Source of all values: a machine-learned model estimating the named method's output, not calculations or measurements. Some random noise has been added.

Q: What is the estimated r2SCAN work of separation after relaxation for Bi(0001) on NiSi2(110) (fluorite structure) with P at 1.14 monolayer coverage trapped beneath the film (remark: not checked against measurements)? A: about 0.3 J/m2.
Estimated r2SCAN+rVV10 separation energy per unit area (after relaxation, impurity kept on the side that minimizes the energy) for the Ru(0001)/β-silicon nitride-type Si3N4(10-10) interface after the addition of an amount of C equivalent to 0.79 ML (remark: this method failed its lab check): about 2.9 J/m².
Turning to the Al(111)-on-AlF3(01-12) (rhombohedral trifluoride structure) interface carrying 4.9e14 atoms/cm² of Si (remark: not checked against measurements), the estimated r2SCAN work of separation (relaxed, with the impurity staying on whichever surface gives the lower energy) amounts to 0.6 J/m2.
Estimated work of separation for La(111) deposited over 6.0e14 Si atoms per square centimetre on MnP-type PdSi(011) (remark: this method has passed no lab check, and failed one on pairs that react) (estimated r2SCAN+rVV10): 2.38 J/m².
In the case of Sn(100) on PtSi(111) (MnP structure) with O at a coverage of 1/3 ML trapped beneath the film (remark: this method has passed no lab check, and failed one on pairs that react), the work of adhesion (energy per area to part the interface into relaxed surfaces, leaving the impurity where the energy is lower) from estimated r2SCAN+rVV10 is 1.7 J/m2.
With exchange and correlation described by estimated r2SCAN+rVV10, the relaxed separation energy per unit area for the Rh(111)/zabuyelite-type Li2CO3(001) interface after the addition of 6.1 N atoms per square nanometre (remark: this method failed a lab check: a work of adhesion's change between two substrates) is 0.3 J/m2.
Note that the estimated r2SCAN+rVV10 impurity-modified work of separation for the Pb(001)/Si-ended A15-type Mo3Si(110) stack with 4.5 atoms of Si per square nanometre between the layers (remark: this method has passed no lab check, and failed one on pairs that react) is 1.0 J/m².
Estimated r2SCAN | the Cu(001)/RuO2(100) (rutile structure) junction incorporating F at a dose of 8.4e14 cm^-2 (remark: not checked against measurements) | relaxed work of separation (cost per unit area of detaching the film, with the impurity on the more favourable face) | 1.5 J/m2
Turning to the Cu(111)/Ti-ended 211 MAX-type Ti2SC(0001) junction incorporating 1/2 ML of O (remark: not checked against measurements), the estimated r2SCAN relaxed work of separation (cost per unit area of detaching the film, with the impurity on the more favourable face) amounts to about 0.8 J/m2.
For the interface between W(110) and rutile-type IrO2(100) containing F at an areal density of 8.3 nm^-2 (remark: not checked against measurements), the estimated r2SCAN separation energy per unit area (after relaxation, impurity kept on the side that minimizes the energy) is 2.04 J/m2.
Method: estimated r2SCAN+rVV10; property: separation energy per unit area (after relaxation, impurity kept on the side that minimizes the energy); structure: Pt(001) on SiO2(101) (α-cristobalite structure) with 12.2 atoms/nm² of N where the two meet (remark: this method failed a lab check: a work of adhesion's change between two substrates); value: about 0.4 J/m2.
We report the estimated r2SCAN relaxed work of adhesion for the In(101)-on-Al-ended Ta2AlC(0001) (211 MAX structure) interface carrying C at a dose of 7.2e14 cm^-2 (remark: not checked against measurements) as about 0.66 J/m2.
The estimated r2SCAN number for the work of separation after relaxation of an interface holding S at 0.38 monolayer coverage between Cr(110) and Ta-ended TaN(10-12) (tungsten carbide structure) (remark: not checked against measurements) is 2.9 J/m2.
Within estimated r2SCAN, the work of separation after relaxation for anti-CdI2-type Nb2C(01-11) covered first with 7.9 atoms of F per square nanometre and then with Ir(001) (remark: not checked against measurements) comes to 0.2 J/m2.
Property: relaxed work of separation; system: the In(101)/Hf-ended SrHfO3(101) (orthorhombic perovskite structure) stack with 4.5 F atoms per square nanometre between the layers (remark: not checked against measurements); estimated r2SCAN value: 1.2 J/m².
